Predictions of a model fitted to DFT for real and hypothetical materials (not simulated directly):

At the ML-r²SCAN level, Hf2TiN4 (Pna2_1, No. 33) (remark: without LO-TO splitting) shows a highest optical phonon frequency at Γ of 754 cm⁻¹. According to ML-r²SCAN, Ag3Nb in contact with SiO2 (remark: a learned potential made the glass; this method failed a lab check) has an effective work function of the metal on the dielectric of 3.92 eV.